Surrogate-model predictions

According to ML-predicted r²SCAN+rVV10, the berlinite-structured gallium phosphate (01−12)/rhodium(111) interface (remark: this method failed a lab check: a work of adhesion's change between two substrates) has a W_sep of 1.18 J/m^2.
At the ML-predicted r²SCAN+rVV10 level, zirconium monotelluride (11-20)/Ru5Si3(100) shows a W_sep of 2.95 J/m^2.